Estimates, from a fitted model

compound | ML-estimated electron effective mass [m₀]
CsCl3F2: 3.03
Ge0.08Al0.92N: 0.376
aluminum gallium telluride Al0.7784Ga0.1946Te: 0.498
CaZrO0.2S2.8: 0.78
BeAs2Ge: 0.352
ordered In0.75Al0.25As: 0.0501
gallium selenide Ga3Se4: 0.171
GeC (germanium carbide): 0.376
Cd1.15In1.615Cr0.085Sn0.15O4: 0.231
PrSbTe2Cl2: 0.335
Cd1.15In1.7Ti0.1455Si0.0045O4: 0.234
Ca9Cd3Ga2As6P4: 0.259
cesium mercury telluride CsHgTe: 0.243